Machine-learning estimates, not calculations

With estimated HSE06, we obtain for a Fe-on-B substitution neighboring a B vacancy defect in c-BN a pair binding energy (neutral pair from neutral constituents, positive means attraction) of 1.4 eV. Calculations on a Sc-on-Ga substitution neighboring H in an interstitial position in zinc-blende GaAs (space group #216) with ML-HSE06 yield a pair binding energy (Fermi level in the middle of the gap, positive means attraction) of 0.25 eV.